Machine-learning estimates, not calculations

Fm-3m Co2FeSi(110) with a Cmmm Ta5B6(010) overlayer | ML-estimated r2SCAN+rVV10 | work of separation: 5.61 J/m²